Ba₂Ga₃Ir₄Sb (P4̄m2, No. 115) was studied in ML-r2SCAN meta-GGA, where its plasma energy equals 3.41 eV.
Within ML-HSE06 hybrid DFT, alpha-Bi₂O₇Sn₂ (Cc, No. 9) is found to have an electronic contribution to the dielectric constant of 4.92.
Within ML-r2SCAN meta-GGA, Rh₂SiZn (P4/mmm, No. 123) is found to have a plasma energy of 5.30 eV.
Within ML-r2SCAN with HSE06's shift, amorphous Ge55Ti19Pb13La13 oxide (remark: a learned potential made the glass; this method failed a lab check) is found to have an estimated Tauc-plot optical bandgap of 4.30 eV.
largely disordered Zn on Al₂O₃ was studied in ML-r2SCAN meta-GGA (remark: a learned potential made the glass), where its work of adhesion W_ad for rigid separation equals 0.77 J/m².
Within ML-r2SCAN meta-GGA, In₄MgPd₂Y (Amm2, No. 38) is found to have a plasma energy of 4.43 eV.
Within ML-r2SCAN with HSE06 band edges, Mo on the W site (MoW) in monoclinic CaO₆Sr₂W (under the most favorable growth conditions for the defect) (remark: further charges may be stable) is found to have a formation energy with the Fermi level at midgap of -0.05 eV.
Within ML-r2SCAN+rVV10 with HSE06 band edges, monolayer WSSe (Se side down) on Ru(10-10) (remark: this method failed a lab check) is found to have an n-type Schottky barrier of 1.00 eV.
AgCuGe (I4mm, No. 107) was studied in ML-r2SCAN meta-GGA, where its ΔH_f equals 0.19 eV atom⁻¹.
The (112) surface of LuNbO4 (I41/a) (from the bulk band edges) was studied in ML-r2SCAN meta-GGA, where its ionization potential (IP) equals 7.77 eV.
Within ML-r2SCAN with HSE06 band edges, Cr on the Sn site (CrSn) in O₂₀Sn₇Ti₃ (Cmmm, No. 65) (under the most favorable growth conditions for the defect) (remark: further charges may be stable) is found to have a formation energy with the Fermi level at midgap of 0.42 eV.
the orthorhombic Sr₂Sn(100)/orthorhombic Cs₂Se₃(010) heterointerface was studied in ML-r2SCAN+rVV10 with HSE06 band edges, where its valence band offset of Sr₂Sn with respect to Cs₂Se₃ equals 1.57 eV.